Q: What does ML-r2SCAN+U give for Sr2MgGaO6 in I4/m?
A: The volume is 11.8 A^3/atom.